{"compound": "K3Zn2NiF9", "space_group": "P-3m1, No. 164", "method": "ML-r²SCAN+U", "CB1–CB2 separation within the CBM spin channel [eV]": 0.05}
{"compound": "Fr2AgGdF6", "space_group": "P1, No. 1", "method": "ML-DFT-r2SCAN", "CB1–CB2 separation within the CBM spin channel [eV]": 1.33}
{"compound": "PrMnGeO5", "space_group": "P-1, No. 2", "method": "ML-r²SCAN+U", "CB1–CB2 separation within the CBM spin channel [eV]": 1.08}
{"compound": "Bi3FeC4O14", "space_group": "R-3m", "method": "ML-r²SCAN+U", "CB1–CB2 separation within the CBM spin channel [eV]": 0.00}
{"compound": "Li3CeU2N6", "space_group": "C2/m", "method": "ML-DFT-r2SCAN", "CB1–CB2 separation within the CBM spin channel [eV]": 0.01}
{"compound": "BaUPO2", "space_group": "Cmcm, No. 63", "method": "ML-DFT-r2SCAN", "CB1–CB2 separation within the CBM spin channel [eV]": 0.04}
{"compound": "Cs2MnMoO6", "space_group": "Pbam, No. 55", "method": "ML-r²SCAN+U", "CB1–CB2 separation within the CBM spin channel [eV]": 0.01}
{"compound": "Rb2SrCeSe4", "space_group": "P2/m, No. 10", "method": "ML-r²SCAN+rVV10", "CB1–CB2 separation within the CBM spin channel [eV]": 0.00}
{"compound": "Ni(BF4)2", "space_group": "C2/c, No. 15", "method": "ML-r²SCAN+U", "CB1–CB2 separation within the CBM spin channel [eV]": 0.00}
{"compound": "Er3ScCr2I18", "space_group": "R-3, No. 148", "method": "ML-r²SCAN+rVV10", "CB1–CB2 separation within the CBM spin channel [eV]": 0.01}
{"compound": "Ba5Cu3O12Cl", "space_group": "P6_3/m, No. 176", "method": "ML-r²SCAN+U", "CB1–CB2 separation within the CBM spin channel [eV]": 0.01}
{"compound": "RbCeReH6", "space_group": "F-43m, No. 216", "method": "ML-DFT-r2SCAN", "CB1–CB2 separation within the CBM spin channel [eV]": 0.04}
{"compound": "Na2FeNpO6", "space_group": "Fm-3m", "method": "ML-r²SCAN+U", "CB1–CB2 separation within the CBM spin channel [eV]": 0.02}
{"compound": "LiBaMoF6", "space_group": "P312", "method": "ML-r²SCAN+U", "CB1–CB2 separation within the CBM spin channel [eV]": 0.89}
{"compound": "InNpSe2Cl", "space_group": "P2_1/m, No. 11", "method": "ML-r²SCAN+rVV10", "CB1–CB2 separation within the CBM spin channel [eV]": 0.00}
{"compound": "Ag2CuMnO4", "space_group": "P-1, No. 2", "method": "ML-r²SCAN+U", "CB1–CB2 separation within the CBM spin channel [eV]": 0.40}
{"compound": "TlMoF6", "space_group": "Immm, No. 71", "method": "ML-r²SCAN+U", "CB1–CB2 separation within the CBM spin channel [eV]": 0.03}
{"compound": "KCrAs2Se6S", "space_group": "C2, No. 5", "method": "ML-r²SCAN+rVV10", "CB1–CB2 separation within the CBM spin channel [eV]": 0.09}
{"compound": "Ag2NiFeF7", "space_group": "Imma, No. 74", "method": "ML-r²SCAN+U", "CB1–CB2 separation within the CBM spin channel [eV]": 0.01}
{"compound": "Cs3Y2PuSe6", "space_group": "C2/m, No. 12", "method": "ML-r²SCAN+rVV10", "CB1–CB2 separation within the CBM spin channel [eV]": 0.01}
{"compound": "Rb2PuN4", "space_group": "I4/mmm", "method": "ML-DFT-r2SCAN", "CB1–CB2 separation within the CBM spin channel [eV]": 0.06}
{"compound": "MgFeSnTeO3", "space_group": "P1, No. 1", "method": "ML-DFT-r2SCAN", "CB1–CB2 separation within the CBM spin channel [eV]": 0.51}
{"compound": "KCoVI6", "space_group": "C2, No. 5", "method": "ML-r²SCAN+U+rVV10", "CB1–CB2 separation within the CBM spin channel [eV]": 0.54}
{"compound": "YV2FeGe2O10", "space_group": "P-1, No. 2", "method": "ML-r²SCAN+U", "CB1–CB2 separation within the CBM spin channel [eV]": 0.04}